Calculated results with some random noise added

crystal & symmetry & case & method & remark & result \\
\hline
monoclinic HfO2 & P21/c & nearest-neighbour pair of an interstitial N atom and substitutional Nb on the Hf site & approximate HSE06 & Nb_Hf–N_i can rearrange into a lower defect; N_i can rearrange into a lower defect & binding energy of the complex formed via Nb_Hf(+1) + N_i(-1) → Nb_Hf–N_i(0) 0.41 eV \\
wurtzite GaN & P63mc & complex of Fe replacing a Ga atom and a S_N substitution & approximate HSE06 & - & binding energy, neutral complex from neutral partners 1.81 eV \\